Surrogate-model predictions

Compound & Case & Functional & E$_{bind}$ (neutral defects, isolated defects minus complex) [eV] \\
\hline
monoclinic hafnium(IV) oxide & Nb atom occupying a Hf lattice site neighboring a Mo atom occupying a Hf lattice site (Nb$_{\mathrm{Hf}}$–Mo$_{\mathrm{Hf}}$) & ML-predicted HSE06 & 0.05 \\